Values estimated by a neural network:

With ML-r²SCAN+rVV10, we obtain for BAlTeS2 (Cmc21) (at 300 K) a κ_lat without phonon-isotope scattering of 11 W/m·K.

With ML-r²SCAN, we obtain for orthorhombic BaTb2PdO5 (Pnma) (for T = 300 K) a κ_lat without phonon-isotope scattering of 2.1 W/m·K.

With ML-r²SCAN+rVV10, we obtain for tetragonal GaAl3Sb4 (I-42m) an isotope-pure κph at T = 300 K, averaged over directions (BTE, r2SCAN) of 42 W/m·K.

Calculations on trigonal MgZn4S5 (P3m1) (for T = 300 K) with ML-r²SCAN yield a κ_lat without phonon-isotope scattering of 20 W/m·K.

Calculations on NiP3O9 (P-1) (at 300 K) with ML-r²SCAN+U yield a κ_lat without phonon-isotope scattering of 2.7 W/m·K.

With ML-r²SCAN, we obtain for tetragonal Be2GeSiP4 (I-4) an isotope-pure κph at T = 300 K, averaged over directions (BTE, r2SCAN) of 81 W/m·K.

Calculations on tetragonal BaClF (P4/nmm) (for T = 300 K) with ML-r²SCAN yield a κ_lat without phonon-isotope scattering of 2.9 W/m·K.

With ML-r²SCAN, we obtain for rhombohedral LaAg3F12 (R-3c) (for T = 300 K) a κ_lat without phonon-isotope scattering of 1.2 W/m·K.

With ML-r²SCAN+U, we obtain for orthorhombic CaGaCrO4 (Imma) (for T = 300 K) a κ_lat without phonon-isotope scattering of 10 W/m·K.

With ML-r²SCAN, we obtain for monoclinic InFeB4O9 (Cm) an isotope-pure κph at T = 300 K, averaged over directions (BTE, r2SCAN) of 6 W/m·K.

With ML-r²SCAN+rVV10, we obtain for orthorhombic SrY2Te4 (Cmcm) (for T = 300 K) a κ_lat without phonon-isotope scattering of 1.4 W/m·K.

With ML-r²SCAN, we obtain for monoclinic Sr3MgO4 (C2) (temperature: 300) an isotope-pure κph at T = 300 K, averaged over directions (BTE, r2SCAN) of 2.6 W/m·K.

Calculations on Na2USeO7 (Ama2) with ML-r²SCAN yield an isotope-pure κph at T = 300 K, averaged over directions (BTE, r2SCAN) of 1.0 W/m·K.

Calculations on orthorhombic GdOF (Pca21) with ML-r²SCAN yield an isotope-pure κph at T = 300 K, averaged over directions (BTE, r2SCAN) of 5 W/m·K.

With ML-r²SCAN, we obtain for rhombohedral LaGd3Sn3Se3S9 (R3c) (temperature: 300) an isotope-pure κph at T = 300 K, averaged over directions (BTE, r2SCAN) of 0.8 W/m·K.

With ML-r²SCAN+rVV10, we obtain for tetragonal Fr3Rb6BeSiAs5 (I-42d) an isotope-pure κph at T = 300 K, averaged over directions (BTE, r2SCAN) of 0.4 W/m·K.